Estimates, from a fitted model

Example 2.3. TbRhSb has an ML-estimated Debye temperature of 260 kelvin.
Example 2.3. Cr<sub>1.97</sub>GeCo<sub>0.03</sub>C has an ML-estimated Debye temperature of 440 kelvin.
Example 2.3. Ta<sub>3</sub>Al has an ML-estimated Debye temperature of 250 kelvin.
Example 2.3. CeFe4P2 has an ML-estimated Debye temperature of 390 kelvin.
Example 2.3. ScO12 has an ML-estimated Debye temperature of 250 kelvin.
Example 2.3. LaSnAg has an ML-estimated Debye temperature of 180 kelvin.
Example 2.3. Mo<sub>5</sub>Hg<sub>0.67</sub>B<sub>2.33</sub> has an ML-estimated Debye temperature of 450 kelvin.
Example 2.3. EuIn<sub>2</sub>Ir has an ML-estimated Debye temperature of 180 kelvin.